{"compound": "Pt₄KGe₂", "space_group": "P4₂/mnm, No. 136", "method": "ML-DFT (r2SCAN)", "predicted E_gap [eV]": 0.00}
{"compound": "FeCoIrZn", "space_group": "F-43m", "method": "ML-r2SCAN, quasi-harmonic to first order", "mean linear thermal expansion coefficient at 300 K from r2SCAN [10⁻⁶/K]": 10.5}
{"compound": "Ni₅Mn₂Ge(113) surface", "space_group": "P4/mmm, No. 123", "method": "ML-DFT (r2SCAN)", "specific surface energy [J/m2]": 1.90}
{"compound": "gallium orthotantalate", "space_group": "C2/m, No. 12", "system": "v_Ta center", "method": "ML-r2SCAN with HSE06 band edges", "remark": "further charges may be stable", "ε(1-/0) − Ev [eV]": 2.01}